# Neural-network predictions for known or invented materials

ML-DFT (r2SCAN) run on Ho3SbP (Pbam) finished: electrical resistivity at 300 K = 95 μΩ cm
an ML model of a learned potential run on Ga10Ge24S66 glass finished: density ρ = 2.69 g/cm³
ML-HSE06 + spin-orbit coupling run on In0.3125Al0.6875As0.6875Sb0.3125/InxGa1−xSb (x = 0.125) heterojunction, strained to InAs0.6875Sb0.3125 (110) (remark: this method failed a lab check) finished: CBM of In0.125Ga0.875Sb relative to In0.3125Al0.6875As0.6875Sb0.3125 = 0.09 eV
ML-DFT (r2SCAN) run on Zr5Si3 on top of AlGaN2(0001) finished: interfacial energy γ = 0.45 J/m2